Task: estimate the ML-r2SCAN+rVV10 with HSE06 band edges result for Au(111) on LaScO3(001) (orthorhombic perovskite structure).
Answer: φBn 3.26 eV

Task: estimate the ML-r2SCAN+rVV10 with HSE06 band edges result for the thortveitite-structured Y2Si2O7(110)–Pb(111) interface.
Answer: φBn 2.54 eV

Q: What does ML-r2SCAN+rVV10 with HSE06 band edges give for the X1 oxyorthosilicate-structured La2SiO5(100)–Mo(110) interface?
A: The φBn is 2.12 eV.

Task: estimate the ML-r2SCAN+rVV10 with HSE06 band edges result for the BN(0001) (layered boron nitride type)–V(110) interface.
Answer: φBn 2.65 eV

Task: estimate the ML-r2SCAN+rVV10 with HSE06 band edges result for the Sr-terminated orthorhombic perovskite-structured SrHfO3(101)–Cd(0001) interface.
Answer: φBn 2.71 eV

Q: What does ML-r2SCAN+rVV10 with HSE06 band edges give for the C(110) (diamond type)–Rh(001) interface?
A: The φBn is 4.10 eV.

Q: What does ML-r2SCAN+rVV10 with HSE06 band edges give for the monoclinic tungsten trioxide-structured WO3(−101)–Au(001) interface?
A: The φBn is 0.12 eV.

Task: estimate the ML-r2SCAN+rVV10 with HSE06 band edges result for V(110) on BaWO4(001) (scheelite structure).
Answer: φBn 1.39 eV

Q: What does ML-r2SCAN+rVV10 with HSE06 band edges give for the rock salt-structured MgO(110)–Li(110) interface?
A: The φBn is 2.11 eV.

Q: What does ML-r2SCAN+rVV10 with HSE06 band edges give for the wurtzite-structured ZnO(10−10)–Al3Sc(111) interface?
A: The φBn is -0.32 eV.

Task: estimate the ML-r2SCAN+rVV10 with HSE06 band edges result for the X1 oxyorthosilicate-structured La2SiO5(−101)–TiAl(101) interface.
Answer: φBn 1.96 eV

Q: What does ML-r2SCAN+rVV10 with HSE06 band edges give for Sr(111) on SrF2(111) (fluorite structure)?
A: The φBn is 1.27 eV.

Task: estimate the ML-r2SCAN+rVV10 with HSE06 band edges result for the ZrO2(001) (baddeleyite type)–Bi(0001) interface.
Answer: φBn 1.41 eV

Task: estimate the ML-r2SCAN+rVV10 with HSE06 band edges result for the Al-terminated γ-LiAlO2-structured LiAlO2(101)–CuAu(101) interface.
Answer: φBn 3.50 eV

Q: What does ML-r2SCAN+rVV10 with HSE06 band edges give for the GeO2(0001) (quartz type)–Zn(0001) interface?
A: The φBn is 0.34 eV.

Task: estimate the ML-r2SCAN+rVV10 with HSE06 band edges result for the SiC(10−10) (4H type)–Cr(110) interface.
Answer: φBn 1.51 eV

Task: estimate the ML-r2SCAN+rVV10 with HSE06 band edges result for the X2 oxyorthosilicate-structured Y2SiO5(−111)–Cd(0001) interface.
Answer: φBn 2.81 eV

Task: estimate the ML-r2SCAN+rVV10 with HSE06 band edges result for Ga(010) on CaO(110) (rock salt structure).
Answer: φBn 1.74 eV

Task: estimate the ML-r2SCAN+rVV10 with HSE06 band edges result for the zircon-structured YVO4(100)–Be(0001) interface.
Answer: φBn 0.41 eV

Task: estimate the ML-r2SCAN+rVV10 with HSE06 band edges result for the fluorite-structured CdF2(110)–Rh(001) interface.
Answer: φBn 0.87 eV

Q: What does ML-r2SCAN+rVV10 with HSE06 band edges give for the Ti-terminated orthorhombic perovskite-structured CaTiO3(010)–Rh(111) interface?
A: The φBn is 0.82 eV.

Q: What does ML-r2SCAN+rVV10 with HSE06 band edges give for the scheelite-structured PbWO4(101)–Ga(010) interface?
A: The φBn is 1.80 eV.

Q: What does ML-r2SCAN+rVV10 with HSE06 band edges give for the Al2O3(0001) (corundum type)–Y(0001) interface?
A: The φBn is 3.21 eV.

Task: estimate the ML-r2SCAN+rVV10 with HSE06 band edges result for the rock salt-structured NaCl(110)–Ni(001) interface.
Answer: φBn 2.27 eV

Task: estimate the ML-r2SCAN+rVV10 with HSE06 band edges result for the rock salt-structured KBr(110)–CuPd(110) interface.
Answer: φBn 2.36 eV

Task: estimate the ML-r2SCAN+rVV10 with HSE06 band edges result for the rock salt-structured MgO(110)–Pd(111) interface.
Answer: φBn 3.62 eV

Task: estimate the ML-r2SCAN+rVV10 with HSE06 band edges result for the litharge-structured PbO(001)–Cr(110) interface.
Answer: φBn 0.54 eV

Task: estimate the ML-r2SCAN+rVV10 with HSE06 band edges result for the wurtzite-structured ZnO(11−20)–Rh(111) interface.
Answer: φBn 0.38 eV

Task: estimate the ML-r2SCAN+rVV10 with HSE06 band edges result for the TiO2(101) (anatase type)–Sc(0001) interface.
Answer: φBn 0.03 eV

Q: What does ML-r2SCAN+rVV10 with HSE06 band edges give for the Al2O3(11−20) (corundum type)–Mg(0001) interface?
A: The φBn is 2.52 eV.

Q: What does ML-r2SCAN+rVV10 with HSE06 band edges give for the rock salt-structured KBr(110)–Pb(111) interface?
A: The φBn is 2.38 eV.

Task: estimate the ML-r2SCAN+rVV10 with HSE06 band edges result for the thortveitite-structured Y2Si2O7(111)–CuAu(101) interface.
Answer: φBn 2.89 eV